Estimates, from a fitted model

Columns: ML-estimated Debye temperature [K]; ML-estimated highest optical mode frequency [cm⁻¹]; ML-estimated formation enthalpy [eV/atom]; ML-estimated volume per atom [Å³/atom]
Be3Fe2Ge6O18: 528 1006 -2.11 11.8
FeSb1.97Ga0.03S4: 241 361 -0.38 22
MgPd1.23Pt0.02Sb: 274 240 -0.68 19.2
K2ZnB9Se9: 214 1162 -0.42 22
YCu2Ir2Se2O4 (I4/mmm): 254 571 -1.28 14.1
GdFBi: 194 282 -2.41 23
Rh0.279O0.651Te2: 187 454 -0.41 25
LaYbSSeO: 249 431 -2.84 21
Tb2CdSi2: 344 333 -0.73 21
LaSi2Ru0.3Rh1.7: 357 395 -1.03 17.3
YNi6Si6 (Cmcm, no. 63): 545 458 -0.59 12.8
Na2P3Se3: 208 462 -0.58 25
LaAl2Rh: 282 339 -0.83 19.8
SeP2Bi2: 180 311 -0.12 26
AgPt2P2 (I4/mmm, no. 139): 232 443 -0.40 15.8
Sc2InIr2 (P4/mbm, no. 127): 260 290 -0.83 18.3
SrNi2Sb2: 233 209 -0.58 21
Sr3NiRuO6: 368 656 -2.32 13.4
TaRuGd: 229 222 -0.32 20
Mg2ScSb2: 285 268 -0.70 25
SiPtRh4 (P4/mcc, no. 124): 345 354 -0.40 13.8
AgPt2Se4: 182 231 -0.28 21
Y21SrSb2Pt10: 211 192 -0.99 25
BaBi0.0968As0.8712: 187 209 -1.20 35
GdHg2: 168 120 -0.53 24
Au0.38Pb0.0868Pd2.752Sn0.7812: 246 210 -0.43 16.0
La0.96Sr0.04Os4Sb12: 271 223 -0.26 24
Ba3ZnRuO6: 314 653 -2.38 15.5
Ti3As: 330 353 -0.71 16.1
LiZr3GaGe4: 403 359 -0.71 17.7
Mo3Sb4.52Te2.48: 277 268 -0.19 23
Li2LaCo2: 215 406 0.01 19.1